Estimated by a model fitted to DFT

{"compound": "cubic NbC (100)/hexagonal Nb2AlC (0001) interface", "method": "ML-predicted r²SCAN+rVV10", "work of separation [J/m2]": 4.21}
{"compound": "orthorhombic Ni2Ge (001)/rhombohedral NaLuS2 (10-14) interface", "method": "ML-predicted r²SCAN+rVV10", "remark": "this method failed a lab check: work of separation", "work of separation [J/m2]": 1.75}
{"compound": "cubic TbHg (100)/cubic ScAuSn (110) interface", "method": "ML-predicted r²SCAN+rVV10", "remark": "this method failed a lab check: work of separation", "work of separation [J/m2]": 2.45}
{"compound": "Li (110) in contact with N-terminated Ta2N (11−21)", "method": "ML-predicted r²SCAN+rVV10", "remark": "this method has passed no lab check, and failed one on pairs that react", "work of separation [J/m2]": 2.07}